Machine-learning estimates, not calculations

Task: estimate the ML-DFT-HSE06 result for the vacancy-Ba pair (Va_Al–Ba_Al) in wurtzite AlN in #186 (remark: shallow levels aren't counted).
Answer: triple acceptor level (2−/3−) above Ev 3.14 eV

Q: What does ML-DFT-HSE06 give for the vacancy-Fe pair (Va_O–Fe_Al) in alpha-Al2O3?
A: The binding energy for Fe_Al′′ + Va_O^× -> (Fe_Al–Va_O)′′ (positive means attraction) is 1.64 eV.

Q: What does estimated DFT-r2SCAN give for W diffusing interstitially in monoclinic HfO2 in #14 (neutral charge state)?
A: The migration barrier is 2.84 eV.

Task: estimate the ML-estimated DFT-HSE06 result for the Cl-Cl pair (Cl_N–Cl_N) in h-BN in #194 (remark: shallow levels aren't counted).
Answer: donor level (+/0) above Ev 3.71 eV